Surrogate-model predictions

compound & symmetry & system & functional & equilibrium binding energy at the valence band's top [eV] \\
\hline
2H-WSe2 & P63/mmc & nearest-neighbour configuration of Zr on the W sublattice and Zr substituting for W & ML-predicted HSE06 & 0.33 \\